A fitted model's guesses for possibly hypothetical materials

ML-r²SCAN run on AsNSc2 in R-3m, no. 166 finished: lowest plasmon energy = 15.3 eV
ML-r²SCAN run on MnO6RhSr2 in Fm-3m, no. 225 finished: lowest plasmon energy = 1.5 eV
ML-r²SCAN run on Al3Ti15Zn2 in Cmmm, no. 65 finished: lowest plasmon energy = 16.3 eV
ML-r²SCAN run on AuGeMg in F-43m, no. 216 finished: lowest plasmon energy = 5.2 eV
ML-r²SCAN run on ScTiCu4GaNi in R3m finished: lowest plasmon energy = 13.9 eV
ML-r²SCAN run on AlCo2S2 in I4/mmm finished: lowest plasmon energy = 17.1 eV
ML-r²SCAN run on CuRh in P213, no. 198 finished: lowest plasmon energy = 12.2 eV
ML-r²SCAN run on CaRh2Y2 in C2/c, no. 15 finished: lowest plasmon energy = 10.6 eV
ML-r²SCAN run on Ba2PdAl4Ga3 in P-4m2 finished: lowest plasmon energy = 12.0 eV
ML-r²SCAN run on CaMn2Y in Amm2, no. 38 finished: lowest plasmon energy = 11.0 eV
ML-r²SCAN run on Co5CrPt6 in Immm, no. 71 finished: lowest plasmon energy = 20.3 eV
ML-r²SCAN run on Hf2ZrSe in Cmcm finished: lowest plasmon energy = 18.9 eV
ML-r²SCAN run on CoLa2Rh4Sn3 in I-4m2, no. 119 finished: lowest plasmon energy = 13.0 eV
ML-r2SCAN+rVV10 run on TiGaBi6PdPb3Se3 in P21/m finished: lowest plasmon energy = 14.6 eV
ML-r²SCAN run on PdNb in Cmme finished: lowest plasmon energy = 10.9 eV
ML-r²SCAN run on NbV4CrFe6Ir6 in I23 finished: lowest plasmon energy = 15.6 eV
ML-r²SCAN run on Fe4Ru6Sc15Si15 in Cmcm, no. 63 finished: lowest plasmon energy = 17.9 eV
ML-r²SCAN run on PdSc2Zn5 in Amm2, no. 38 finished: lowest plasmon energy = 13.1 eV
ML-r2SCAN+rVV10 run on Si4SnB2Te in P4mm finished: lowest plasmon energy = 17.8 eV
ML-r²SCAN run on Fe4Nb3Ti3Zn6 in P-62m, no. 189 finished: lowest plasmon energy = 15.8 eV
ML-r²SCAN run on Ga4Ni3SbSr2 in P-4m2, no. 115 finished: lowest plasmon energy = 13.2 eV
ML-r²SCAN run on NbNiZn2 in F-43m, no. 216 finished: lowest plasmon energy = 15.5 eV
ML-r²SCAN run on B4HfTa3 in Pmm2, no. 25 finished: lowest plasmon energy = 22.7 eV
ML-r²SCAN run on SrCa3La4Sn4 in I4mm finished: lowest plasmon energy = 11.6 eV